Estimated by a model fitted to DFT

{"formula": "monoclinic HfO2", "case": "Be atom at an interstitial site beside a Nb atom occupying a Hf site", "xc": "estimated HSE06", "reaction energy gain for Nb_Hf(-1) + Be_i(+2) → Nb_Hf–Be_i(+1) [eV]": 1.1}
{"formula": "4H-SiC", "sg": "P63mc", "case": "one C atom in place of a host Si atom adjacent to the Co-on-Si substitution", "xc": "ML-HSE06", "binding energy (positive if they attract) (C_Si(0) + Co_Si(-1) → C_Si–Co_Si(-1)) [eV]": 0.23}